Surrogate-model predictions

* P6/mmm YSi2(10-10) on Fdd2 Sr3As4(110): surrogate r2SCAN+rVV10 (remark: this method failed a lab check: work of separation) work of separation per unit area 1.06 J m-2
* P6/mmm NbB2(11-20) on C2/m Ga2O3(100): surrogate r2SCAN+rVV10 (remark: this method failed a lab check: work of separation) work of separation per unit area 0.98 J m-2
* trigonal Ge$_{2}$Sb$_{2}$Te$_{5}$(0001)/hexagonal CdSe(10-10): surrogate r2SCAN+rVV10 work of separation per unit area 0.34 J m-2
* B2 TiTc(111)/hexagonal BN(0001): surrogate r2SCAN+rVV10 (remark: this method failed a lab check: work of separation) work of separation per unit area 0.85 J m-2
* P63/mmc NbSe2(0001) on I4/mmm Sm2O2Te(101): surrogate r2SCAN+rVV10 (remark: this method failed a lab check: work of separation) work of separation per unit area 0.79 J m-2
* cuprite Cu$_{2}$O(110)/rhombohedral B$_{6}$As(10-11): surrogate r2SCAN+rVV10 work of separation per unit area 1.8 J m-2
* Al-terminated AlB$_{2}$(0001)–Ta(110) interface: surrogate r2SCAN+rVV10 (remark: this method has passed no lab check, and failed one on pairs that react) interface separation energy 4.55 J m-2
* tetragonal W$_{2}$B(101)/hexagonal Nb$_{2}$GaC(0001): surrogate r2SCAN+rVV10 work of separation per unit area 5.6 J m-2
* α2-Ti$_{3}$Al(10-10)/orthorhombic Zr$_{3}$AlN(010): surrogate r2SCAN+rVV10 work of separation per unit area 4.22 J m-2
* rhombohedral Ni$_{3}$S$_{2}$(10-11)/orthorhombic TiGe$_{2}$(111): surrogate r2SCAN+rVV10 work of separation per unit area 1.32 J m-2
* monoclinic Nb$_{6}$C$_{5}$(110)/hexagonal Ho(10-10): surrogate r2SCAN+rVV10 work of separation per unit area 3.72 J m-2
* perovskite Ti$_{3}$AlC(100)/hexagonal PtSn(10-11): surrogate r2SCAN+rVV10 work of separation per unit area 3.68 J m-2